Machine-learning estimates, not calculations

Calculations on a sulfur–tellurium defect pair (S_{C}–Te_{Si}) in 4H-carborundum (space group P6_3mc) with ML-HSE06 yield a pair binding energy (isolated defects minus complex) for S_{C} (q = +1) + Te_{Si} (q = 0) ⇌ (S_{C}–Te_{Si}) (q = +1) of 1.02 eV.